formula, space group, case, functional, ionisation energy [eV]
K4ThMo4S16, I41/a, "(121) surface, from the bulk band edges", ML-HSE, 6.3
Ag2InFeS4, P21/c, "(1 0 0) facet, from the bulk band edges", ML-HSE, 6.8
Rb4Sb2S5, Cm, "(1 1 0) facet, from the bulk band edges", ML-HSE, 4.7
SrB4O7, Pmn21, "(1 1 0) facet, from the bulk band edges", ML-HSE, 7.6
Li5UO5, C2/m, "(1 1 0) facet, from the bulk band edges", ML-r2SCAN+U, 4.0
C2H5KF3O3PS2, P-1, "(0 1 0) facet, from the bulk band edges", ML-HSE, 6.5
La2Hf2O7, Fd-3m, "(1 1 0) facet, from the bulk band edges", ML-r²SCAN, 5.4
BaCO3·H2O, Ama2, "(110) surface, from the bulk band edges", ML-HSE, 6.9
Sr8Ca4Sn12O33, C2/m, "(1 3 1) facet, from the bulk band edges", ML-r²SCAN, 4.1
Na2Te2O5, C2/c, "(1 3 1) facet, from the bulk band edges", ML-HSE, 6.2
WO3, C2/m, "(001) surface, from the bulk band edges", ML-r2SCAN+rVV10, 8.6
Sr3(PO4)2, R-3m, "(10-11) surface, from the bulk band edges", ML-HSE, 5.6